Task: estimate the ML-DFT-r2SCAN result for the CoRh3Sn8(110) surface (space group Pm-3m).
Answer: vacuum work function 4.46 eV